Rough figures, taken from calculations and perturbed at random

{"formula": "ferroelectric orthorhombic HfO2", "case": "La on Hf's site next to Zr on Hf's site", "xc": "approximate HSE06", "binding energy of the complex formed via La_Hf(-1) + Zr_Hf(0) → La_Hf–Zr_Hf(-1) [eV]": -0.21}
{"formula": "HfZrO4", "sg": "Pc", "case": "Al occupying one Zr site and N on the O sublattice side by side, an ordered alloy", "xc": "approximate HSE06", "remark": "the host may rearrange around Al_Zr–N_O(+4)", "E(+4/+3) − E_VBM [eV]": 0.56}
{"formula": "germanium", "case": "S at a Ge site", "xc": "approximate HSE06", "transition level above valence band (+1/0) [eV]": 0.58}
{"formula": "m-ZrO2", "case": "Cl_O-Mg_Zr complex", "xc": "approximate HSE06", "complex binding energy, Cl_O(+1) + Mg_Zr(-2) → Cl_O–Mg_Zr(-1) [eV]": 1.4}
{"formula": "α-quartz SiO2", "case": "complex of C on the O site and a Na interstitial", "xc": "approximate HSE06", "remark": "C_O–Na_i(+2) may not be converged; C_O–Na_i(+1) is lower with its parts further apart", "location of ε(+2/+1) above the valence band edge [eV]": 1.49}
{"formula": "MgO", "case": "C_O–V_O pair in the -2 charge state, rock-salt", "xc": "approximate HSE06", "migration barrier (in all three dimensions) [eV]": 4.29}
{"formula": "BAs", "case": "interstitial F with charge -1, zinc-blende", "xc": "approximate HSE06", "long-range migration barrier (in all three dimensions) [eV]": 1.01}
{"formula": "4H-SiC", "case": "Be on Si's site next to P on Si's site", "xc": "approximate HSE06", "binding energy evaluated at the conduction band's bottom [eV]": 1.01}
{"formula": "quartz-type GeO2", "case": "interstitial Cu atom in charge state +2, unpaired electrons: 1", "xc": "approximate r2SCAN", "hopping barrier for long-range diffusion (along [0 0 1]) [eV]": 0.46}
{"formula": "β-Ga2O3", "case": "Li replacing a Ga atom next to Si in place of one Ga atom", "xc": "approximate HSE06", "pair binding energy for a Fermi level at the conduction band's bottom [eV]": 0.57}
{"formula": "Y2O3", "sg": "Ia-3", "case": "Al(Y) diffusing via V(Y) in the -3 charge state, bixbyite", "xc": "approximate r2SCAN", "migration enthalpy (in all three dimensions) [eV]": 2.09}
{"formula": "hexagonal La2O3", "case": "Ge_La-N_O complex", "xc": "approximate HSE06", "remark": "the host may rearrange around Ge_La–N_O(-2)", "transition level above valence band (0/-2) [eV]": 3.65}
{"formula": "InGaZnO4", "sg": "P2/m", "case": "vacancy of In next to a vacancy of O, an ordered alloy", "xc": "approximate HSE06", "remark": "the host may rearrange around v_In–v_O(+2); a lower state of v_In–v_O(+2) may be missing", "+2/0 transition level relative to the CBM (downward) [eV]": 2.13}
{"formula": "LaAlO3", "case": "S in interstitial configuration, q = -2, rhombohedral", "xc": "approximate r2SCAN", "migration barrier (in all three dimensions) [eV]": 1.89}
{"formula": "α-Al2O3", "case": "La on Al's site next to Mg on Al's site", "xc": "approximate HSE06", "remark": "the host may rearrange around La_Al–Mg_Al(+1)", "position of the +2/+1 level above the VBM [eV]": 0.65}
{"formula": "wurtzite AlN", "case": "Ca substituting for Al and Ca occupying one Al site side by side", "xc": "approximate HSE06", "binding energy (positive if they attract) (Ca_Al(0) + Ca_Al(+1) → Ca_Al–Ca_Al(+1)) [eV]": 0.38}